Within ML-r2SCAN+rVV10 with HSE06 band edges, Ia-3 In2O3(100) on I-42d AgInSe2(110) is found to have a conduction offset (film less substrate) of -0.23 eV.
MgMn3Hf4 in Pmmm, No. 47 was studied in ML-DFT (r2SCAN), where its magnon bandwidth equals 446 meV.
Within ML-DFT (r2SCAN), GaCu2Ni9 in P4/mmm, No. 123 is found to have a width of hyperbolic range of 0.000 eV.
Sc5Nb3Se4S4 in Pbcm was studied in ML-r2SCAN+rVV10, where its cohesive energy with spin-orbit coupling equals 5.64 eV/atom.